Neural-network predictions for possibly hypothetical materials (not first-principles results):

With ML-r2SCAN+rVV10, we obtain for amorphous Ga81Al19 oxide (remark: a learned potential made the glass) a formation energy E_f of -2.2 eV atom⁻¹.